About these data: all values are estimated by a machine-learned model of the named method and are neither calculated nor measured. Some random noise has been added.

When a single Al atom replacing Ge and Sn at a site normally held by Si on neighbouring sites in SiGe (F-43m) is treated with estimated HSE06, the defect binding energy (pair and separate parts all uncharged, positive means bound) is about 0.31 eV.
The estimated HSE06 data give the stepwise interstitial binding energy for the defect in Si made by adding interstitial Sc to the dopant-decorated vacancy Ga4V (remark: all defects neutral) as 1.92 eV.
For one Hf atom in place of a host Si atom and a substitutional Ti atom side by side in Si (Fd-3m), the defect binding energy (pair and separate parts all uncharged, positive means bound) at the estimated HSE06 level of theory is 2.0 eV.
For a system consisting of an extra Zr atom between lattice sites held at a monovacancy with four B substituted in its first shell in Si, the estimated HSE06 interstitial trapping energy (energy before capture minus energy after, neutral charge states throughout) is 4.1 eV.
Density functional theory with estimated HSE06 puts the binding energy for substitutional Cr on the Ge site with a substitutional Mo atom as its nearest neighbour in Ge (remark: all defects neutral) at about 1.9 eV.
Estimated HSE06 puts the neutral-interstitial binding energy for silicon containing an interstitial Ru atom attached to a vacant site bordered by four Bi in substitutional positions at 0.7 eV.
Property: neutral-pair binding energy; system: a complex of a substitutional Ga atom and one Sc atom in an interstitial position at nearest-neighbour separation in silicon; estimated HSE06 value: about 2.1 eV.
Q: What is the estimated HSE06 pair stabilization energy (energy saved by combining two neutral defects into a neutral complex) for a complex of Ca substituting for Ge and the Nb_Si substitutional defect at nearest-neighbour separation in SiGe (F-43m)? A: about 3.3 eV.
The estimated HSE06 functional places the full dissociation energy (cost of separating the cluster into a vacancy and individual dopants, all neutral) for the vacancy-centred N2SbV cluster in Ge at about 5.1 eV.
As for a complex of the F_Si substitutional defect and substitutional vanadium on the Si site at nearest-neighbour separation in SiGe, ordered as zinc blende (the real alloy is random), the neutral-pair binding energy (positive when the pair is more stable than its separate neutral parts) with estimated HSE06 comes out at 0.8 eV.
Using estimated HSE06, we find that the binding energy (neutral pair relative to its separate neutral parts, positive if bound) for an extra Al atom between lattice sites next to one Al atom in an interstitial position in silicon is about 0.91 eV.
Modelling Zr occupying one Si site and the Co interstitial on neighbouring sites in SiGe, ordered as zinc blende (the real alloy is random) (remark: all defects neutral) with estimated HSE06, one finds that the pairwise binding energy is about 1.7 eV.
Note on the Fe interstitial and the Cl_i defect in adjacent positions in the germanium lattice: association energy (energy released on pairing, with all species neutral) with estimated HSE06 is about 0.4 eV.
Entry for the first-neighbour pair formed by Zn substituting for Ge and interstitial O in germanium: estimated HSE06 pair binding energy (energy of the isolated neutral defects minus that of the neutral pair) = about 0.69 eV.
The estimated HSE06 value of the neutral-pair binding energy (positive when the pair is more stable than its separate neutral parts) for the 1NN complex of one Zr atom in an interstitial position with interstitial Mo in silicon is 0.98 eV.
